Surrogate-model predictions

Ia-3 Pr2O3(110) on F-43m ZnS(110); estimated r²SCAN+rVV10; work per unit area to separate the interface into two free surfaces 1.4 J/m²
Cs2SnCl6(110) [Fm-3m] with a SrBi2O4(100) [C2/m] overlayer; estimated r²SCAN+rVV10; work per unit area to separate the interface into two free surfaces 0.2 J/m²
Fm-3m Ni(100) on R-3 MnTiO3(01-12); estimated r²SCAN+rVV10 (remark: this method failed a lab check: work of separation); work per unit area to separate the interface into two free surfaces 1.6 J/m²
Nb5N6(0001) [P63/mcm] with a Hf2Ge(112) [I4/mcm] overlayer; estimated r²SCAN+rVV10; work per unit area to separate the interface into two free surfaces 3.7 J/m²
Ni3Sn4(100) [C2/m] with an YGa2(10-11) [P6/mmm] overlayer; estimated r²SCAN+rVV10; work per unit area to separate the interface into two free surfaces 2.7 J/m²
Ru(0001) [P63/mmc] with an YCu5(11-21) [P6/mmm] overlayer; estimated r²SCAN+rVV10; work per unit area to separate the interface into two free surfaces 3.9 J/m²
BiOCl(001) [P4/nmm] with an InGaSb2(001) [P-4m2] [zincblende (100)] overlayer; estimated r²SCAN+rVV10; work per unit area to separate the interface into two free surfaces 0.3 J/m²
RuO2(110) [P42/mnm] with a Fe(110) [Im-3m] overlayer; estimated r²SCAN+rVV10; work per unit area to separate the interface into two free surfaces 3.4 J/m²
Bi2Ru2O7(100) [Fd-3m] with a Cu(110) [Fm-3m] overlayer; estimated r²SCAN+rVV10; work per unit area to separate the interface into two free surfaces 2 J/m²
BaCu2S2(001) [Pnma] with a Ho2O2Se(01-11) [P-3m1] overlayer; estimated r²SCAN+rVV10; work per unit area to separate the interface into two free surfaces 1 J/m²
SrF2(111) [Fm-3m] with a Sc5Ge3(0001) [P63/mcm] overlayer; estimated r²SCAN+rVV10 (remark: this method failed a lab check: work of separation); work per unit area to separate the interface into two free surfaces 0.8 J/m²
Fm-3m Co(110) on P63/mmc Hf(0001); estimated r²SCAN+rVV10; work per unit area to separate the interface into two free surfaces 4.7 J/m²
PdCoO2(01-15) [R-3m] with a Cr2AlC(0001) [P63/mmc] overlayer; estimated r²SCAN+rVV10; work per unit area to separate the interface into two free surfaces 3.9 J/m²
Al(001)/Ni2Si(100) stack; estimated r²SCAN+rVV10 (remark: this method has passed no lab check, and failed one on pairs that react); reversible work per unit area to separate the interface into two free surfaces 3.1 J/m²
SrHg(111) [Pm-3m] with a Pm(0001) [P63/mmc] overlayer; estimated r²SCAN+rVV10; work per unit area to separate the interface into two free surfaces 1.7 J/m²
Ba2ZnBi2(011) [Ibam] with a Pd2B(110) [Pnnm] overlayer; estimated r²SCAN+rVV10 (remark: this method failed a lab check: work of separation); work per unit area to separate the interface into two free surfaces 1.7 J/m²
YSF(0001) [P63/mmc] with a ScGe(001) [Cmcm] overlayer; estimated r²SCAN+rVV10 (remark: this method failed a lab check: work of separation); work per unit area to separate the interface into two free surfaces 1.1 J/m²
Fm-3m TbAs(100) on Fm-3m PbS(110); estimated r²SCAN+rVV10 (remark: this method failed a lab check: work of separation); work per unit area to separate the interface into two free surfaces 0.8 J/m²
PdAs2(100) [Pa-3] with a NiSb(10-11) [P63/mmc] overlayer; estimated r²SCAN+rVV10; work per unit area to separate the interface into two free surfaces 2 J/m²
GaP(110) [F-43m] with a LaCd(110) [Pm-3m] overlayer; estimated r²SCAN+rVV10 (remark: this method failed a lab check: work of separation); work per unit area to separate the interface into two free surfaces 2 J/m²
CdZnTe2(100) [P-4m2] [zincblende (110)] with a Rh(111) [Fm-3m] overlayer; estimated r²SCAN+rVV10 (remark: this method failed a lab check: work of separation); work per unit area to separate the interface into two free surfaces 1.6 J/m²
MoTe2(0001) [P63/mmc] with a PtGe(101) [Pnma] overlayer; estimated r²SCAN+rVV10 (remark: this method failed a lab check: work of separation); work per unit area to separate the interface into two free surfaces 0.7 J/m²
Na2O(110) [Fm-3m] with a LaPt2(110) [Fd-3m] overlayer; estimated r²SCAN+rVV10 (remark: this method failed a lab check: work of separation); work per unit area to separate the interface into two free surfaces 1.6 J/m²
I4/mmm ZrAl3(001) on P42/mnm Ti2N(110); estimated r²SCAN+rVV10; work per unit area to separate the interface into two free surfaces 3.4 J/m²
Nb21S8(100) [I4/m] with a CrSb(10-10) [P63/mmc] overlayer; estimated r²SCAN+rVV10; work per unit area to separate the interface into two free surfaces 2.3 J/m²
RbDyO2(10-14) [R-3m] with a ThNi2(10-10) [P6/mmm] overlayer; estimated r²SCAN+rVV10 (remark: this method failed a lab check: work of separation); work per unit area to separate the interface into two free surfaces 1.5 J/m²
MoP(10-11) [P-6m2] with a Dy(0001) [P63/mmc] overlayer; estimated r²SCAN+rVV10; work per unit area to separate the interface into two free surfaces 3.7 J/m²
CoAl(110)/SrO(110) stack; estimated r²SCAN+rVV10 (remark: this method failed a lab check: a work of adhesion's change between two substrates); reversible work per unit area to separate the interface into two free surfaces 1.3 J/m²
SnF4(001) [I4/mmm] with a GaAs(110) [F-43m] overlayer; estimated r²SCAN+rVV10; work per unit area to separate the interface into two free surfaces 0.2 J/m²
SrN6(001) [Fddd] with a Gd2BiO2(103) [I4/mmm] overlayer; estimated r²SCAN+rVV10 (remark: this method failed a lab check: work of separation); work per unit area to separate the interface into two free surfaces 0.8 J/m²
Rh(111) [Fm-3m] with an YbSi2(11-20) [P6/mmm] overlayer; estimated r²SCAN+rVV10; work per unit area to separate the interface into two free surfaces 4 J/m²
ScGe(010) [Cmcm] with a Ta2C(0001) [P-3m1] overlayer; estimated r²SCAN+rVV10; work per unit area to separate the interface into two free surfaces 3.3 J/m²